Neural-network predictions for materials that may not exist (not calculations):

Task: estimate the ML-r2SCAN+rVV10 with HSE06 band edges result for Fm3̄m RbF (100) on a Pnma LaYO₃ (001) substrate.
Answer: valence band offset (RbF relative to LaYO₃) -3.66 eV